Estimates, from a fitted model

# ML-estimated bandgap [eV]; ML-estimated thermal conductivity [W/(m K)]
Pb2Te3Se5O18 = 3.7 1.0
Ag2PbS4Zr = 1.4 0.52
CuS4Sc2 (P2_1/c, #14) = 1.1 2.3
Cu3Ga3Hg2S8 = 1.5 1.6
O6Se2Si = 5.8 4.8
Ga1.94Al0.06O3 = 5.0 9
Ag2CaGeSe4 = 1.4 0.48
Pr2SnSe5 = 0.8 1.0